A fitted model's guesses for materials that may not exist.

Calculations on MnRb2Sc2TiSe6 (space group P-1) with ML-r2SCAN meta-GGA yield a tensile modulus of 60 GPa.

Calculations on ScHf2Si (space group Cmcm) with ML-r2SCAN meta-GGA yield a smallest intraband plasma frequency of 1.44 eV.

Calculations on H at an interstitial site in BaMgO2 (space group Cmcm) (in the growth that favours it most) with ML-r2SCAN with HSE06 band edges (remark: further charges may be stable) yield a formation energy in the -1 charge state with the Fermi level at the valence band maximum of 5.27 eV.

Calculations on Ca2Rh5Ga2Ge (space group P4/mbm) with ML-r2SCAN meta-GGA yield a density of states at the Fermi level with spin-orbit coupling of 0.329 per eV per atom.